Rough figures, taken from calculations and perturbed at random

* beta-Ga2O3, carbon-lithium pair (CO–LiGa): approximate DFT-HSE06 (remark: C_O–Li_Ga(-1) has rearranged away from the named sites) transition level above valence band (+2/-1) 2.82 eV
* ordered Hf0.5Zr0.5O2 [Pc], carbon-tantalum pair (CO–TaHf), an ordered alloy: approximate DFT-HSE06 transition level above valence band (-1/-3) 5.28 eV
* BN [F-43m], O on N's site next to O on N's site: approximate DFT-HSE06 transition level above valence band (+2/0) 3.85 eV
* c-Si, gold-boron pair (AuSi–BSi): approximate DFT-HSE06 transition level above valence band (+1/0) 0.13 eV
* cubic Sc2O3, silicon-silicon pair (SiSc–SiSc): approximate DFT-HSE06 transition level above valence band (+3/+2) 0.87 eV
* hexagonal GaN, lithium-oxygen pair (LiGa–ON): approximate DFT-HSE06 transition level above valence band (+1/0) 0.58 eV
* cubic Y2O3 [Ia-3], fluorine-vacancy pair (FO–VY): approximate DFT-HSE06 (remark: the host may rearrange around F_O–v_Y(+2); the host may rearrange around F_O–v_Y(+1)) transition level above valence band (+2/+1) 0.74 eV
* sphalerite-type CdTe, arsenic-phosphorus pair (AsTe–PTe): approximate DFT-HSE06 (remark: a lower state of As_Te–P_Te(+1) may be missing) transition level above valence band (+1/-2) 0.47 eV
* wurtzite AlN [P6_3mc], titanium-zirconium pair (TiAl–ZrAl): approximate DFT-HSE06 transition level above valence band (+2/+1) 3.01 eV
* β-SiC, oxygen-oxygen pair (OC–OC): approximate DFT-HSE06 transition level above valence band (+4/+2) 0.62 eV
* sapphire (Al2O3), carbon-yttrium pair (CO–YAl): approximate DFT-HSE06 (remark: C_O–Y_Al(-2) has rearranged away from the named sites) transition level above valence band (-1/-2) 5.08 eV
* monoclinic HfO2 [P2_1/c], yttrium-yttrium pair (YHf–YHf): approximate DFT-HSE06 transition level above valence band (-1/-2) 0.54 eV
* MgO [Fm-3m], Sc on Mg's site next to Ti on Mg's site: approximate DFT-HSE06 transition level above valence band (+2/+1) 4.33 eV
* zinc-blende GaP [F-43m], vacancy of Ga next to a vacancy of P: approximate DFT-HSE06 transition level above valence band (+2/+1) 0.1 eV
* rhombohedral perovskite LaAlO3, silicon-vacancy pair (SiAl–VAl): approximate DFT-HSE06 (remark: the host may rearrange around Si_Al–v_Al(+2); the host may rearrange around Si_Al–v_Al(+1)) transition level above valence band (+2/+1) 0.73 eV
* fluorite CaF2, sodium-vacancy pair (NaCa–VF): approximate DFT-HSE06 transition level above valence band (+1/0) 1.02 eV